Nb1 Ni1 Ti4 Zn1 [P$\bar{3}$1m]
functional: ML-DFT-r2SCAN
formation enthalpy: -0.1 eV per atom

Se6 Te1 Zn3 [R3]
functional: ML-DFT-r2SCAN
hole effective mass m$_h$*: 0.8 m₀

Pd15Pt4Ge [P4/mmm]
functional: ML-DFT-r2SCAN
unscreened plasma frequency: 4.3 eV

ordered In$_{0.875}$Al$_{0.125}$P [F$\bar{4}$3m], magnesium substituting for indium (Mg$_\text{In}$), at the chemical potential limit most favorable to the defect
functional: ML-r2SCAN+rVV10 with HSE06 band edges
remark: further charges may be stable
formation energy for E$_F$ in the middle of the band gap: 0.4 eV

aluminum lanthanum oxynitride glass (Al$_{0.84}$La$_{0.16}$O$_{1.128}$N$_{0.248}$)
functional: ML-DFT-r2SCAN
remark: a learned potential made the glass
dielectric constant κ (static): 12

MgCoPd [Imma], (301) surface
functional: ML-DFT-r2SCAN
surface formation energy: 1.6 J m-2

amorphous Si10Sb7Se57Te26
functional: ML-r2SCAN+D3
remark: a learned potential made the glass
energy of formation: -0.1 eV per atom

amorphous Si56Mg24La20 oxide
functional: ML-r2SCAN with HSE06's shift
remark: a learned potential made the glass; this method failed a lab check
estimated Tauc band gap: 6.6 eV